Machine-learning estimates, not calculations

1. tungsten disilicide (110)/gallium arsenide (110) interface: ML-predicted r2SCAN+rVV10 (remark: this method failed a lab check: work of separation) work of interfacial separation 1.5 J m-2
2. Nb5N6(0001)/MgO2H2(0001) interface: ML-predicted r2SCAN+rVV10 (remark: this method failed a lab check: work of separation) work of interfacial separation 2 J m-2
3. Pn-3m Cu2O(110) on P42/mnm GeO2(110): ML-predicted r2SCAN+rVV10 work of interfacial separation 1 J m-2
4. P-6m2 TaN(11-20) on P4/mmm MnPt(110): ML-predicted r2SCAN+rVV10 work of interfacial separation 3.5 J m-2